Surrogate-model predictions

ML-predicted r²SCAN+rVV10 predicts that the CdTe(110)/ZrOS(110) interface has a work of separation W_sep of 0.4 J/m2.

ML-predicted r²SCAN+rVV10 predicts that the Sc2O2S(0001)/SnO2(110) interface has a work of separation W_sep of 1.1 J/m2.

ML-predicted r²SCAN+rVV10 predicts that La(001) bonded to Si-ended Mo3Si(110) (remark: this method has passed no lab check, and failed one on pairs that react) has a work of separation W_sep of 2.8 J/m2.

ML-predicted r²SCAN+rVV10 predicts that the HfSiS(001)/LiOH(001) interface (remark: this method failed a lab check: work of separation) has a work of separation W_sep of 0.2 J/m2.